A fitted model's guesses for materials that may not exist (not first-principles results):

rhombohedral Mg$_{2}$Sr$_{3}$Sb$_{5}$O$_{15}$ (R3, no. 146) by ML-r²SCAN -> CBM effective mass 1.18 mₑ
orthorhombic Zn$_{4}$AuMg (Cmcm, no. 63) by ML-r²SCAN -> shear modulus μ 27.3 GPa
Zr3AlB2 (P63/mmc), neutral B vacancy, B-rich by ML-r²SCAN -> formation energy 2.31 eV
LaTh2TiSbS10 (Pmn21), interstitial La by ML-r2SCAN+rVV10 with HSE06 band edges (remark: further charges may be stable) -> (0/1-) CTL above the VBM 1.39 eV
SeC4 (P4/mbm) by ML-r²SCAN -> ρ(300 K) 22.9 μΩ cm
tetragonal SrAs$_{4}$ (I4/mmm, no. 139) by ML-r²SCAN -> ρ(300 K) 49 μΩ cm
monoclinic Ta$_{7}$Ru$_{5}$ (C2/m, no. 12) by ML-r²SCAN -> ΔE$_{f}$ -0.34 eV per atom
SrPb3O5 (P2) by ML-PBE0 -> ΔE$_{f}$ -1.40 eV per atom
monoclinic Bi$_{2}$Sr$_{2}$O$_{5}$ (P2$_{1}$/m, no. 11), N on the O site, defect formation energy minimized over growth conditions by ML-r2SCAN with HSE06 band edges (remark: further charges may be stable) -> defect formation energy E^f for a mid-gap Fermi level 3.11 eV
Mg4Nb6Hg3O25 (R-3c) by ML-HSE -> estimated energy gap 0.56 eV
triclinic Ho$_{2}$SrSe$_{4}$ (P$\bar{1}$, no. 2) by ML-r²SCAN (remark: without LO-TO splitting) -> highest phonon wavenumber at q = 0 (without LO–TO splitting) 193 cm-1
triclinic OsTl$_{6}$Br$_{10}$ (P$\bar{1}$, no. 2), (001) surface, from the bulk band edges by ML-HSE -> ionization potential 5.89 eV
monolayer SnO/1T-TaSe$_{2}$ by ML-r2SCAN+rVV10 -> unrelaxed interfacial cleavage energy 0.24 J/m2
monoclinic TiGeTe$_{6}$ (C2/m, no. 12), I on the Te site by ML-r2SCAN+rVV10 with HSE06 band edges (remark: further charges may be stable) -> (0/1-) CTL above the VBM 0.57 eV
rhombohedral HgMoW$_{2}$O$_{8}$ (R$\bar{3}$, no. 148) by ML-r2SCAN+U -> CBM effective mass 2.60 mₑ
Ca$_{0.5}$Ba$_{0.5}$TiO$_{3}$/NaTaO$_{3}$ heterojunction on a (001) Sr$_{0.5}$Ca$_{0.5}$HfO$_{3}$ substrate by an ML model of a dielectric-dependent hybrid + SOC (remark: this method failed a lab check) -> VBO (first layer − the second layer) 0.32 eV